Estimates for ideal, clean interfaces

Q: What does surrogate r²SCAN+rVV10 give for Pt<sub>3</sub>Si(110) deposited on Hf<sub>2</sub>N<sub>2</sub>S(0001) (remark: this method failed a lab check: work of separation)?
A: The work of separation (WoS) is 1.9 J m⁻².

Q: What does surrogate r²SCAN+rVV10 give for α-W(100) deposited on V<sub>2</sub>B<sub>3</sub>(111)?
A: The work of separation (WoS) is 5.1 J m⁻².

Q: What does surrogate r²SCAN+rVV10 give for the NbB(010)–Ga(010) interface (remark: this method has passed no lab check, and failed one on pairs that react)?
A: The interfacial cleavage energy is 3.4 J m⁻².

Q: What does surrogate r²SCAN+rVV10 give for Dy(10-11) deposited on GdVO<sub>4</sub>(100) (remark: this method failed a lab check: work of separation)?
A: The work of separation (WoS) is 2.3 J m⁻².

Q: What does surrogate r²SCAN+rVV10 give for Nb<sub>5</sub>N<sub>6</sub>(10-12) deposited on AlF<sub>3</sub>(01-12) (remark: this method failed a lab check: work of separation)?
A: The work of separation (WoS) is 1.1 J m⁻².

Q: What does surrogate r²SCAN+rVV10 give for P6222 NbSi2(10-11) on Pna21 BeSiN2(010) (remark: this method failed a lab check: work of separation)?
A: The work of separation (WoS) is 2.2 J m⁻².

Task: estimate the surrogate r²SCAN+rVV10 result for InSb(100) deposited on SiC<sub>2</sub>N<sub>4</sub>(100).
Answer: work of separation (WoS) 1.5 J m⁻²

Task: estimate the surrogate r²SCAN+rVV10 result for Fm-3m HgPo(110) on Cmc21 Ag2GeS3(110) (remark: this method failed a lab check: work of separation).
Answer: work of separation (WoS) 0.7 J m⁻²

Task: estimate the surrogate r²SCAN+rVV10 result for Ti<sub>5</sub>Si<sub>3</sub>(10-10) deposited on PrAlO<sub>3</sub>(10-14) (remark: this method failed a lab check: work of separation).
Answer: work of separation (WoS) 2.4 J m⁻²

Task: estimate the surrogate r²SCAN+rVV10 result for Bi<sub>2</sub>TeO<sub>6</sub>(010) deposited on AgTcO<sub>4</sub>(001).
Answer: work of separation (WoS) 0.8 J m⁻²

Q: What does surrogate r²SCAN+rVV10 give for Pm-3m ScAl3(110) on Fm-3m Th(110)?
A: The work of separation (WoS) is 2.4 J m⁻².

Task: estimate the surrogate r²SCAN+rVV10 result for YSi(111) deposited on Ni<sub>3</sub>C(10-14).
Answer: work of separation (WoS) 3.7 J m⁻²